Surrogate-model predictions

[ML-estimated r²SCAN+rVV10] cubic InSb(100) with a cubic K2PtCl6(110) overlayer: interfacial work of separation = 0.26 J m-2
[ML-estimated r²SCAN+rVV10] Fm-3m AcH2(111) on Im-3m Ra(110): interfacial work of separation = 0.51 J m-2
[ML-estimated r²SCAN+rVV10] orthorhombic BaPbO3(121) with a delafossite PtCoO2(01-12) overlayer (remark: this method failed a lab check: work of separation): interfacial work of separation = 1.92 J m-2
[ML-estimated r²SCAN+rVV10] C15 ScNi2(100) with a trigonal SiTe2(0001) overlayer: interfacial work of separation = 2.93 J m-2
[ML-estimated r²SCAN+rVV10] R-3m B13C2(01-12) on P42/n Zr3Si(110): interfacial work of separation = 5.03 J m-2
[ML-estimated r²SCAN+rVV10] orthorhombic Hf3AlN(021) with a tetragonal Ni3P(110) overlayer: interfacial work of separation = 4.01 J m-2
[ML-estimated r²SCAN+rVV10] hexagonal Dy(0001) with a tetragonal NbP(101) overlayer: interfacial work of separation = 3.89 J m-2
[ML-estimated r²SCAN+rVV10] Zr(0001) on CoSi(110) (FeSi structure) (remark: this method has passed no lab check, and failed one on pairs that react): interfacial work of separation = 3.9 J m-2
[ML-estimated r²SCAN+rVV10] orthorhombic Ta5B6(010) with a trigonal IrGe4(10-11) overlayer: interfacial work of separation = 3.3 J m-2
[ML-estimated r²SCAN+rVV10] Pm-3m HfIr3(100) on P-3m1 Sc2C(0001): interfacial work of separation = 5.17 J m-2
[ML-estimated r²SCAN+rVV10] orthorhombic SrSnO3(001) with a cubic HfN(100) overlayer (remark: this method failed a lab check: work of separation): interfacial work of separation = 3.27 J m-2
[ML-estimated r²SCAN+rVV10] monoclinic LaNbO4(010) with a tetragonal Ti2N(110) overlayer (remark: this method failed a lab check: work of separation): interfacial work of separation = 1.88 J m-2
[ML-estimated r²SCAN+rVV10] P4/mbm Hf3Si2(100) on P63/mmc Mg(10-10): interfacial work of separation = 2.13 J m-2
[ML-estimated r²SCAN+rVV10] orthorhombic NiSi(001) with a cubic Mo3Ga(100) overlayer: interfacial work of separation = 4.37 J m-2
[ML-estimated r²SCAN+rVV10] I4/mcm Zr2Ni(211) on Cmcm YSi(010): interfacial work of separation = 2.41 J m-2
[ML-estimated r²SCAN+rVV10] monoclinic Ta6S(10-1) with a tetragonal CoPt(100) overlayer: interfacial work of separation = 4.54 J m-2
[ML-estimated r²SCAN+rVV10] Cd(0001)/scheelite-structured HfGeO4(112) (remark: this method failed a lab check: a work of adhesion's change between two substrates): interfacial work of separation = 0.92 J m-2
[ML-estimated r²SCAN+rVV10] C2/m TaAs2(20-1) on Fm-3m Li2Te(110) (remark: this method failed a lab check: work of separation): interfacial work of separation = 0.56 J m-2
[ML-estimated r²SCAN+rVV10] cubic CaO(100) with a tetragonal Hf5Te4(110) overlayer (remark: this method failed a lab check: work of separation): interfacial work of separation = 0.57 J m-2
[ML-estimated r²SCAN+rVV10] Cu3Au(111) on NaTaO3(001) (orthorhombic perovskite structure) (remark: this method failed a lab check: a work of adhesion's change between two substrates): interfacial work of separation = 0.77 J m-2
[ML-estimated r²SCAN+rVV10] fcc Al(110) with a tetragonal Hf2Si(101) overlayer: interfacial work of separation = 3.09 J m-2
[ML-estimated r²SCAN+rVV10] Fd-3m LaPt2(111) on P63/mmc Zn(0001): interfacial work of separation = 2.24 J m-2
[ML-estimated r²SCAN+rVV10] Ni(001)/B-type pentoxide-structured Nb2O5(111) (remark: this method failed a lab check: a work of adhesion's change between two substrates): interfacial work of separation = 1.71 J m-2
[ML-estimated r²SCAN+rVV10] rhombohedral BaTiO3(11-20) with a cubic ScSb(100) overlayer (remark: this method failed a lab check: work of separation): interfacial work of separation = 1.32 J m-2